Neural-network predictions:

ML-r2SCAN run on amorphous SiO2/HfO2 with an oxide layer of 75% Ti and 25% C (remark: a learned potential made the glass; this method failed a lab check; the HfO2 is largely crystalline) finished: Vth shift = -0.165 V
ML-r2SCAN run on amorphous SiO2/HfO2 with an oxide layer of 75% In and 25% Tc (remark: a learned potential made the glass; this method failed a lab check; the HfO2 is largely crystalline) finished: Vth shift = -0.157 V
ML-r2SCAN run on stack with a mixed oxide of actinium (50%) and sodium (50%) between amorphous SiO2 and amorphous HfO2 (remark: a learned potential made the glass; this method failed a lab check; the HfO2 is largely crystalline) finished: Vth shift = -1.179 V
ML-r2SCAN run on stack with a mixed oxide of titanium (75%) and sodium (25%) between amorphous SiO2 and amorphous HfO2 (remark: a learned potential made the glass; this method failed a lab check; the HfO2 is largely crystalline) finished: Vth shift = -0.597 V
ML-r2SCAN run on stack with a mixed oxide of zirconium (75%) and magnesium (25%) between amorphous SiO2 and amorphous HfO2 (remark: a learned potential made the glass; this method failed a lab check; the HfO2 is largely crystalline) finished: Vth shift = -0.137 V
ML-r2SCAN run on stack with a mixed oxide of vanadium (75%) and strontium (25%) between amorphous SiO2 and amorphous HfO2 (remark: a learned potential made the glass; this method failed a lab check; the HfO2 is largely crystalline) finished: Vth shift = -0.470 V
ML-r2SCAN run on stack with a mixed oxide of terbium (50%) and zirconium (50%) between amorphous SiO2 and amorphous HfO2 (remark: a learned potential made the glass; this method failed a lab check; the HfO2 is largely crystalline) finished: Vth shift = -0.247 V
ML-r2SCAN run on stack with a mixed oxide of dysprosium (75%) and praseodymium (25%) between amorphous SiO2 and amorphous HfO2 (remark: a learned potential made the glass; this method failed a lab check; the HfO2 is largely crystalline) finished: Vth shift = -0.449 V
ML-r2SCAN run on amorphous SiO2/HfO2 with an oxide layer of 75% Sc and 25% V (remark: a learned potential made the glass; this method failed a lab check; the HfO2 is largely crystalline) finished: Vth shift = -0.151 V
ML-r2SCAN run on stack with a mixed oxide of tin (75%) and lanthanum (25%) between amorphous SiO2 and amorphous HfO2 (remark: a learned potential made the glass; this method failed a lab check; the HfO2 is largely crystalline) finished: Vth shift = -0.196 V
ML-r2SCAN run on stack with a mixed oxide of calcium (75%) and tin (25%) between amorphous SiO2 and amorphous HfO2 (remark: a learned potential made the glass; this method failed a lab check; the HfO2 is largely crystalline) finished: Vth shift = -0.691 V
ML-r2SCAN run on amorphous SiO2/HfO2 with an oxide layer of 75% Sc and 25% Tb (remark: a learned potential made the glass; this method failed a lab check; the HfO2 is largely crystalline) finished: Vth shift = -0.199 V
ML-r2SCAN run on stack with a mixed oxide of gallium (75%) and europium (25%) between amorphous SiO2 and amorphous HfO2 (remark: a learned potential made the glass; this method failed a lab check; the HfO2 is largely crystalline) finished: Vth shift = -0.046 V
ML-r2SCAN run on amorphous SiO2/HfO2 with an oxide layer of 75% Cs and 25% Sn (remark: a learned potential made the glass; this method failed a lab check; the HfO2 is largely crystalline) finished: Vth shift = -1.749 V
ML-r2SCAN run on stack with a mixed oxide of calcium (75%) and lanthanum (25%) between amorphous SiO2 and amorphous HfO2 (remark: a learned potential made the glass; this method failed a lab check; the HfO2 is largely crystalline) finished: Vth shift = -0.832 V
ML-r2SCAN run on stack with a mixed oxide of radium (75%) and bismuth (25%) between amorphous SiO2 and amorphous HfO2 (remark: a learned potential made the glass; this method failed a lab check; the HfO2 is largely crystalline) finished: Vth shift = -1.261 V
ML-r2SCAN run on amorphous SiO2/HfO2 with an oxide layer of 75% Mo and 25% Ga (remark: a learned potential made the glass; this method failed a lab check; the HfO2 is largely crystalline) finished: Vth shift = -0.110 V
ML-r2SCAN run on amorphous SiO2/HfO2 with an oxide layer of 75% Lu and 25% Th (remark: a learned potential made the glass; this method failed a lab check; the HfO2 is largely crystalline) finished: Vth shift = -0.255 V
ML-r2SCAN run on amorphous SiO2/HfO2 with an oxide layer of 75% Sc and 25% In (remark: a learned potential made the glass; this method failed a lab check; the HfO2 is largely crystalline) finished: Vth shift = -0.115 V
ML-r2SCAN run on stack with a mixed oxide of lanthanum (75%) and calcium (25%) between amorphous SiO2 and amorphous HfO2 (remark: a learned potential made the glass; this method failed a lab check; the HfO2 is largely crystalline) finished: Vth shift = -0.736 V
ML-r2SCAN run on stack with a mixed oxide of boron (50%) and strontium (50%) between amorphous SiO2 and amorphous HfO2 (remark: a learned potential made the glass; this method failed a lab check; the HfO2 is largely crystalline) finished: Vth shift = -0.783 V
ML-r2SCAN run on stack with a mixed oxide of terbium (75%) and praseodymium (25%) between amorphous SiO2 and amorphous HfO2 (remark: a learned potential made the glass; this method failed a lab check; the HfO2 is largely crystalline) finished: Vth shift = -0.470 V
ML-r2SCAN run on stack with a mixed oxide of tellurium (50%) and vanadium (50%) between amorphous SiO2 and amorphous HfO2 (remark: a learned potential made the glass; this method failed a lab check; the HfO2 is largely crystalline) finished: Vth shift = -0.665 V
ML-r2SCAN run on stack with a mixed oxide of scandium (75%) and lutetium (25%) between amorphous SiO2 and amorphous HfO2 (remark: a learned potential made the glass; this method failed a lab check; the HfO2 is largely crystalline) finished: Vth shift = -0.145 V
ML-r2SCAN run on stack with a mixed oxide of phosphorus (75%) and europium (25%) between amorphous SiO2 and amorphous HfO2 (remark: a learned potential made the glass; this method failed a lab check; the HfO2 is largely crystalline) finished: Vth shift = -0.468 V
ML-r2SCAN run on stack with a mixed oxide of barium (50%) and molybdenum (50%) between amorphous SiO2 and amorphous HfO2 (remark: a learned potential made the glass; this method failed a lab check; the HfO2 is largely crystalline) finished: Vth shift = -0.851 V
ML-r2SCAN run on stack with a mixed oxide of sodium (75%) and barium (25%) between amorphous SiO2 and amorphous HfO2 (remark: a learned potential made the glass; this method failed a lab check; the HfO2 is largely crystalline) finished: Vth shift = -1.575 V
ML-r2SCAN run on stack with a mixed oxide of germanium (50%) and barium (50%) between amorphous SiO2 and amorphous HfO2 (remark: a learned potential made the glass; this method failed a lab check; the HfO2 is largely crystalline) finished: Vth shift = -0.791 V
ML-r2SCAN run on amorphous SiO2/HfO2 with an oxide layer of 75% La and 25% Eu (remark: a learned potential made the glass; this method failed a lab check; the HfO2 is largely crystalline) finished: Vth shift = -0.597 V
ML-r2SCAN run on amorphous SiO2/HfO2 with an oxide layer of 50% Ge and 50% Ra (remark: a learned potential made the glass; this method failed a lab check; the HfO2 is largely crystalline) finished: Vth shift = -0.783 V
ML-r2SCAN run on amorphous SiO2–HfO2 dielectric stack incorporating an interlayer of tantalum oxide (remark: a learned potential made the glass; this method failed a lab check; the HfO2 is largely crystalline) finished: Vth shift = -0.220 V
ML-r2SCAN run on stack with a mixed oxide of dysprosium (75%) and yttrium (25%) between amorphous SiO2 and amorphous HfO2 (remark: a learned potential made the glass; this method failed a lab check; the HfO2 is largely crystalline) finished: Vth shift = -0.388 V